{"formula": "single-layer h-BN contacted by Pt(100)", "xc": "ML-r2SCAN+rVV10 with HSE06 band edges", "remark": "this method failed a lab check", "electron barrier [eV]": 3.86}
{"formula": "single-layer BiOI contacted by Sn(100)", "xc": "ML-r2SCAN+rVV10 with HSE06 band edges", "remark": "this method failed a lab check", "electron barrier [eV]": -0.34}
{"formula": "monolayer MoSSe (Se side down) on Ni(111)", "xc": "ML-r2SCAN+rVV10 with HSE06 band edges", "remark": "this method failed a lab check", "electron barrier [eV]": 0.92}
{"formula": "monolayer HfS2 on Ru(11-20)", "xc": "ML-r2SCAN+rVV10 with HSE06 band edges", "remark": "this method failed a lab check", "electron barrier [eV]": 0.63}
{"formula": "single-layer MoSSe (Se side down) contacted by MoSi2(110)", "xc": "ML-r2SCAN+rVV10 with HSE06 band edges", "remark": "this method failed a lab check", "electron barrier [eV]": 0.65}
{"formula": "monolayer GeS on Cu3Au(111)", "xc": "ML-r2SCAN+rVV10 with HSE06 band edges", "remark": "this method failed a lab check", "electron barrier [eV]": 1.06}
{"formula": "single-layer BiOCl contacted by NiTe2", "xc": "ML-r2SCAN+rVV10 with HSE06 band edges", "remark": "this method failed a lab check", "electron barrier [eV]": -0.01}
{"formula": "monolayer phosphorene on Re(0001)", "xc": "ML-r2SCAN+rVV10 with HSE06 band edges", "remark": "this method failed a lab check", "electron barrier [eV]": 0.54}
{"formula": "single-layer WSi2N4 contacted by NbN(100)", "xc": "ML-r2SCAN+rVV10 with HSE06 band edges", "remark": "this method failed a lab check", "electron barrier [eV]": 0.07}
{"formula": "single-layer MoSe2 contacted by AuIn2(111)", "xc": "ML-r2SCAN+rVV10 with HSE06 band edges", "remark": "this method failed a lab check", "electron barrier [eV]": 0.61}
{"formula": "monolayer BiOCl on graphite", "xc": "ML-r2SCAN+rVV10 with HSE06 band edges", "remark": "this method failed a lab check", "electron barrier [eV]": -0.01}
{"formula": "single-layer MoSi2N4 contacted by Ni(100)", "xc": "ML-r2SCAN+rVV10 with HSE06 band edges", "remark": "this method failed a lab check", "electron barrier [eV]": 0.01}
{"formula": "monolayer arsenene on Ru(10-11)", "xc": "ML-r2SCAN+rVV10 with HSE06 band edges", "remark": "this method failed a lab check", "electron barrier [eV]": 0.92}
{"formula": "single-layer Bi2Se3 contacted by NiAl(110)", "xc": "ML-r2SCAN+rVV10 with HSE06 band edges", "remark": "this method failed a lab check", "electron barrier [eV]": -0.71}
{"formula": "single-layer PdS2 contacted by Sc(10-10)", "xc": "ML-r2SCAN+rVV10 with HSE06 band edges", "remark": "this method failed a lab check", "electron barrier [eV]": 1.27}
{"formula": "monolayer MoSi2N4 on NbS2", "xc": "ML-r2SCAN+rVV10 with HSE06 band edges", "remark": "this method failed a lab check", "electron barrier [eV]": 2.00}
{"formula": "single-layer WS2 contacted by As(0001)", "xc": "ML-r2SCAN+rVV10 with HSE06 band edges", "remark": "this method failed a lab check", "electron barrier [eV]": 0.55}
{"formula": "single-layer GeS contacted by RuO2(110)", "xc": "ML-r2SCAN+rVV10 with HSE06 band edges", "remark": "this method failed a lab check", "electron barrier [eV]": 1.50}
{"formula": "monolayer PtS2 on Co(10-10)", "xc": "ML-r2SCAN+rVV10 with HSE06 band edges", "remark": "this method failed a lab check", "electron barrier [eV]": 1.31}
{"formula": "single-layer PtTe2 contacted by Os(10-10)", "xc": "ML-r2SCAN+rVV10 with HSE06 band edges", "remark": "this method failed a lab check", "electron barrier [eV]": 1.11}
{"formula": "single-layer MoSSe (S side down) contacted by In(101)", "xc": "ML-r2SCAN+rVV10 with HSE06 band edges", "remark": "this method failed a lab check", "electron barrier [eV]": 0.18}
{"formula": "single-layer α-In2Se3 (tetrahedral In down) contacted by Co(0001)", "xc": "ML-r2SCAN+rVV10 with HSE06 band edges", "remark": "this method failed a lab check", "electron barrier [eV]": 0.14}
{"formula": "single-layer GeS contacted by Ag(100)", "xc": "ML-r2SCAN+rVV10 with HSE06 band edges", "remark": "this method failed a lab check", "electron barrier [eV]": 0.78}
{"formula": "monolayer PtS2 on Ir(111)", "xc": "ML-r2SCAN+rVV10 with HSE06 band edges", "remark": "this method failed a lab check", "electron barrier [eV]": 1.27}
{"formula": "single-layer PdS2 contacted by Ti(0001)", "xc": "ML-r2SCAN+rVV10 with HSE06 band edges", "remark": "this method failed a lab check", "electron barrier [eV]": 1.38}
{"formula": "single-layer arsenene contacted by Co(0001)", "xc": "ML-r2SCAN+rVV10 with HSE06 band edges", "remark": "this method failed a lab check", "electron barrier [eV]": 0.74}
{"formula": "monolayer α-In2Se3 (octahedral In down) on Ga(010)", "xc": "ML-r2SCAN+rVV10 with HSE06 band edges", "remark": "this method failed a lab check", "electron barrier [eV]": -0.27}
{"formula": "single-layer MoSi2N4 contacted by Tl(10-10)", "xc": "ML-r2SCAN+rVV10 with HSE06 band edges", "remark": "this method failed a lab check", "electron barrier [eV]": 0.08}
{"formula": "single-layer WSe2 contacted by In(001)", "xc": "ML-r2SCAN+rVV10 with HSE06 band edges", "remark": "this method failed a lab check", "electron barrier [eV]": 0.67}
{"formula": "single-layer SnSe contacted by Cu(110)", "xc": "ML-r2SCAN+rVV10 with HSE06 band edges", "remark": "this method failed a lab check", "electron barrier [eV]": 0.56}
{"formula": "single-layer BiOCl contacted by Mg(0001)", "xc": "ML-r2SCAN+rVV10 with HSE06 band edges", "remark": "this method failed a lab check", "electron barrier [eV]": -0.46}
{"formula": "single-layer GaSe contacted by RhTe2", "xc": "ML-r2SCAN+rVV10 with HSE06 band edges", "remark": "this method failed a lab check", "electron barrier [eV]": 1.46}